Surrogate-model predictions

Within ML-estimated DFT-HSE06, N on O's site next to interstitial Fe in monoclinic HfO2 (P21/c) (remark: shallow levels aren't counted) is found to have a (7+/6+) charge transition level above the VBM of 0.61 eV.

The Hᵢ–Crᵢ center in 4H-silicon carbide (P6₃mc) was studied in ML-predicted DFT-HSE06 (remark: shallow levels aren't counted), where its (1+/0) charge transition level above the VBM equals 1.72 eV.

Within ML-predicted DFT-HSE06, the Zn_Al–Li_Al center in α-alumina (R-3c) (remark: shallow levels aren't counted) is found to have a (2+/1+) charge transition level above the VBM of 0.23 eV.

The Mn_Al–Li_Al center in AlN (aluminum nitride) was studied in ML-DFT-HSE06 (remark: shallow levels aren't counted), where its (1-/2-) charge transition level above the VBM equals 2.42 eV.

Within estimated DFT-HSE06, As on Si's site next to interstitial vanadium (V, which isn't a vacancy) in diamond cubic Si (Fd-3m) (remark: shallow levels aren't counted) is found to have a (1+/0) charge transition level above the VBM of 0.82 eV.